Surrogate-model predictions (not calculations):

| Crystal | Space group | Theory | Result |
|---|---|---|---|
| CoSrAs2O7 | P-1 | ML-r2SCAN+U | stiffness coefficient c66 37.3 GPa |
| Cd2BaCs4Br10 | C2/c | ML-DD-r2SCANH with spin-orbit coupling | smallest vertical gap relative to the band gap Eg, both from DD-r2SCANH 0.002 eV |